Properties predicted by machine learning for known or invented materials (not calculations)

Crystal & Space group & Case & Method & Remark & Result \\
\hline
Ta(110)/In$_{2}$O$_{3}$(0001) (corundum structure) & - & - & ML-r2SCAN+rVV10 with HSE06 band edges & - & electron barrier -0.74 eV \\
Al$_{2}$BiP & I$\bar{4}$2d & - & ML-DFT-r2SCAN & - & hole mass 0.45 m_e \\
InPO$_{4}$ & Pnma & - & ML-r2SCAN+rVV10 & - & electron effective mass 0.44 m_e \\
TaS$_{2}$/1L-ZrS$_{2}$ contact & - & - & ML-r2SCAN+rVV10 with HSE06 band edges & this method failed a lab check & electron barrier 1.03 eV \\
Sr2Rh3IrGe4 & P-4m2 & - & ML-DFT-r2SCAN & - & plasma frequency 3.85 eV \\
BaSr2MgSb2O9 & Cm & Ni on Mg's site & ML-r2SCAN with HSE06 band edges & further charges may be stable & transition level above valence band (0/-1) 4.20 eV \\
Fm-3m Li2Te(111) on C2/m Al2O3(100) & - & - & ML-r2SCAN+rVV10 & this method failed a lab check & work of separation 0.41 J/m² \\
Ag$_{2}$La$_{4}$Te & C2/m & - & ML-DFT-r2SCAN & - & bulk modulus 45.2 GPa \\
Zr$_{21}$Br$_{2}$N$_{12}$Cl$_{4}$O$_{6}$ & P$\bar{3}$m1 & - & ML-DFT-r2SCAN & - & bulk modulus 82 GPa \\
Rh$_{3}$Ni$_{15}$AlCe$_{3}$ & P1 & neutral rhodium-site vacancy (V$_{Rh}$), Rh-rich & ML-DFT-r2SCAN & - & formation energy 1.06 eV \\
BaHf$_{x}$Ti$_{1-x}$O$_{3}$ (x = 0.75)/SrZrO$_{3}$ interface, coherently strained to (001)-oriented LaInO$_{3}$ & - & - & an ML model of a dielectric-dependent hybrid with spin–orbit coupling & this method failed a lab check & hole barrier from the first layer into the second 0.32 eV \\
ZnAg$_{3}$Ca$_{4}$ & Pmm2 & - & ML-r2SCAN+D4 & - & shear modulus 15.4 GPa \\
InPt$_{6}$V(101) & P4/mmm & - & ML-DFT-PBEsol & - & surface energy 2.11 J/m2 \\
Ca$_{5}$O$_{4}$(310) & I4/m & - & ML-DFT-r2SCAN & - & surface energy 0.58 J/m2 \\
AlAs/Hg0.3125Zn0.6875S0.5Se0.5 on MgS0.75Te0.25(001) & - & - & ML-HSE06 with spin–orbit coupling & this method failed a lab check & electron barrier from the first layer into the second -0.75 eV \\
Pd$_{16}$Sn$_{3}$Zn$_{4}$Ca$_{8}$Li & P1 & - & ML-DFT-r2SCAN & - & bulk modulus 82 GPa \\
CuLa$_{2}$O$_{4}$ & P4/ncc & copper vacancy diffusion, ion charge: 2, path: the easiest & ML-HSE06 on a learned potential's paths & - & migration barrier 1.71 eV \\
(101) Ag$_{4}$NiPb surface & P4/nbm & - & an ML model of the study of adsorption in HSE06 (starting from r2SCAN's structures) & - & adsorption energy of Cl by HSE06 -0.97 eV \\
a-In-Zn-Sn-Zr-O (cation ratio In:Zn:Sn:Zr = 36:35:18:11) & - & - & ML-r2SCAN+rVV10 & a learned potential made the glass & density 6.30 g/cm³ \\
C$_{2}$AsP & P$\bar{4}$m2 & - & ML-DFT-r2SCAN & - & static dielectric constant 10.7 \\
Hg$_{0.6875}$Zn$_{0.3125}$S$_{0.0625}$Te$_{0.9375}$/In$_{0.75}$Ga$_{0.25}$As$_{0.625}$Sb$_{0.375}$ interface, coherently strained to (001)-oriented CdTe & - & - & ML-HSE06 with spin–orbit coupling & this method failed a lab check & electron barrier from the first layer into the second -0.21 eV \\
SnSb$_{3}$Se$_{4}$ & Pm$\bar{3}$n & neutral selenium-site vacancy (V$_{Se}$), Se-rich & ML-DFT-r2SCAN & - & formation energy 0.57 eV \\
KHSiO$_{3}$(100) & Cmce & - & ML-r2SCAN+rVV10 & - & surface energy 0.38 J/m2 \\
Fe$_{6}$ZnMg$_{2}$S$_{12}$(11$\bar{1}$) & C2 & - & ML-DFT-r2SCAN & - & surface energy 0.50 J/m2 \\
Nb$_{12}$Li$_{7}$S$_{24}$ & P$\bar{1}$ & - & ML-DFT-r2SCAN & - & shear modulus 39.0 GPa \\
Fm-3m Co2FeAl(111) on F-43m InP(100) & - & - & ML-r2SCAN+rVV10 & this method failed a lab check & work of separation 3.48 J/m² \\
orthorhombic Ba$_{5}$Sb$_{4}$(100)/tetragonal GeO$_{2}$(100) heterojunction & - & - & ML-r2SCAN+rVV10 with HSE06 band edges & - & valence offset (film less substrate) 3.41 eV \\
rhombohedral BaTiF$_{6}$(10$\bar{1}$0)/tetragonal BaS$_{3}$(001) heterojunction & - & - & ML-r2SCAN+rVV10 with HSE06 band edges & - & valence offset (film less substrate) -4.76 eV \\
SnMgNa$_{4}$Ge$_{2}$S$_{8}$ & C2/c & - & ML-DFT-r2SCAN & - & hole mass 1.70 m_e \\
amorphous tin-germanium-silicon-sulfur (9 at.% Sn, 44 at.% Ge, 28 at.% Si and 19 at.% S) & - & - & ML-r2SCAN with HSE06's shift & a learned potential made the glass; this method failed a lab check & estimated Tauc gap 0.66 eV \\
amorphous indium-germanium-selenium (43 at.% In, 10 at.% Ge and 47 at.% Se) & - & - & ML-r2SCAN+rVV10 & a learned potential made the glass & density 5.74 g/cm³ \\
Ta$_{2}$RhCaO$_{7}$ & Imma & - & ML-DFT-r2SCAN & - & formation energy -2.72 eV/atom \\